Estimates for ideal, clean interfaces

ML-estimated r²SCAN+rVV10 run on ScPd₃(100) deposited on Th(100) finished: work per unit area to separate the interface into two free surfaces = 3.62 J/m²
ML-estimated r²SCAN+rVV10 run on YSi(001) deposited on Ba₃In₂O₆(001) (remark: this method failed a lab check: work of separation) finished: work per unit area to separate the interface into two free surfaces = 1.42 J/m²